Values estimated by a neural network

ML-r2SCAN run on MgCu2-type YNi2 finished: rigidity modulus = 51 GPa
ML-r²SCAN+rVV10 run on Nb2O5(100)/CuPd(110) interface (remark: this method failed a lab check) finished: W_sep = 1.1 J m⁻²
ML-r2SCAN run on In on top of 4H-SiC(000-1) finished: energy per unit interface area = 1.6 J m⁻²
ML-r2SCAN run on Cu3Ga4Se8 (P-4, No. 81) finished: rigidity modulus = 26 GPa
ML-r2SCAN run on Sr6Mg7Al2Cu (P1), (0001) surface finished: workfunction = 2.7 eV
ML-r2SCAN run on Hf-Al-Si-O-N glass (cation ratio Hf:Al:Si = 81:11:8, N/(N+O) = 0.35) (remark: a learned potential made the glass) finished: static relative permittivity = 20
ML-r²SCAN+rVV10 run on Zr3Al3C5(0001) on a SiO2(100) (I-42d) substrate (remark: this method failed a lab check) finished: W_sep = 2.8 J m⁻²
ML-r2SCAN run on Ba6Cu3Sn3PSe16 (R3c), temperature: 300 finished: κ_L (avg., isotopically pure, 300 K, r2SCAN-BTE) = 0.4 W m⁻¹ K⁻¹
ML-r²SCAN+rVV10 with HSE06 band edges run on Sn-terminated SrSnO3(010)/Co(0001) interface finished: n-type Schottky barrier height = 0.9 eV
ML-PBEsol run on Mg3Ga4Cu3Ge8 (F-43m, No. 216) finished: room-temperature resistivity = 40 μΩ-cm
ML-r2SCAN run on Al8O5(ScO4)(ScO3)3 (C2/m, No. 12) finished: K_0 = 181 GPa
ML-r²SCAN+U and HSE06 run on CaMg2O5 (Cmcm, No. 63) finished: ε_∞ = 2.8
ML-HSE06 run on NiPt2Sn6 (Immm, No. 71) finished: predicted electronic band gap = 0.0 eV
ML-r²SCAN+rVV10 run on Hf-Y-O-N glass (cation ratio Hf:Y = 74:26, N/(N+O) = 0.75) (remark: a learned potential made the glass) finished: formation energy relative to the pure elements = -2.3 eV per atom
ML-r²SCAN+rVV10 with HSE06 band edges run on Ca2SnO4(010) with a RhF3(10-14) overlayer, fit 2 finished: hole barrier from RhF3 into Ca2SnO4 = 0.3 eV
ML-r²SCAN+rVV10 run on C8H10F3N3O3 (P-1) finished: hole eff. mass = 12 m_0
ML-HSE06 run on ZnScCrO4 (Imma) finished: predicted electronic band gap = 4.5 eV
ML-HSE06 run on KTlIn2Br4 (P2/m) finished: predicted electronic band gap = 2.3 eV
ML-r2SCAN run on Hf2Pt2Cu2GaAl (P-4m2, No. 115), (001) face finished: surface formation energy = 2.0 J m⁻²
ML-r2SCAN run on Pd5O12 (R3m, No. 160), (01-18) face finished: surface formation energy = 0.9 J m⁻²
ML-r²SCAN+rVV10 run on SnO2(100)/W(110) interface (remark: this method failed a lab check) finished: W_sep = 3.6 J m⁻²
an ML model of a learned potential run on amorphous Si52Sr48 oxynitride with 29% N finished: density = 3.7 g/cm3
ML-r2SCAN run on Ni4Sn3As (R3, No. 146) finished: K_0 = 125 GPa
ML-r²SCAN+rVV10 run on Tl2Cd5Se8 (I-4m2), (001) surface finished: ionization potential (IP) = 5.6 eV
ML-r²SCAN+rVV10 with HSE06 band edges run on ScNi2(111)/ZnF2(100) contact (remark: this method failed a lab check) finished: n-type Schottky barrier height = 0.6 eV
ML-r²SCAN+rVV10 run on MoSi-terminated Mo5Si3(110)/Cr(110) interface (remark: this method failed a lab check) finished: W_sep = 4.4 J m⁻²
ML-r²SCAN with HSE06 band edges run on TiSi on 4H-SiC(0001) (remark: this method failed a lab check) finished: n-type Schottky barrier height = 1.2 eV
ML-r2SCAN run on CaZnInSb2S2F7 (P-1, No. 2) (remark: without LO-TO splitting) finished: highest Γ-point phonon frequency = 503 1/cm
ML-r2SCAN run on Si-Al-Y-O-N glass (cation ratio Si:Al:Y = 76:19:5, N/(N+O) = 0.4) (remark: a learned potential made the glass) finished: predicted electronic band gap taking tail states into account = 3.5 eV
ML-r2SCAN run on NaSrMg (Imma, No. 74), neutral Na-site vacancy (V_Na), under sodium-rich conditions finished: E_f = 0.6 eV
ML-r²SCAN+rVV10 with HSE06 band edges run on Sb(0001)/monolayer SnS2 contact (remark: this method failed a lab check) finished: n-type Schottky barrier height = 0.2 eV
ML-r²SCAN+rVV10 with HSE06 band edges run on K-terminated KMgF3(001)/Os(0001) interface finished: n-type Schottky barrier height = 6.1 eV